{"formula": "AlSb/In0.75Al0.1875Ga0.0625P heterojunction on GaAs(001)", "xc": "ML-HSE06 + SOC", "remark": "this method failed a lab check", "VBO (AlSb relative to In0.75Al0.1875Ga0.0625P) [eV]": 1.19}
{"formula": "ZnSe0.375Te0.625/MgS0.8125Se0.125Te0.0625 heterojunction on Ge(110)", "xc": "ML-HSE06 + SOC", "remark": "this method failed a lab check", "VBO (ZnSe0.375Te0.625 relative to MgS0.8125Se0.125Te0.0625) [eV]": 1.66}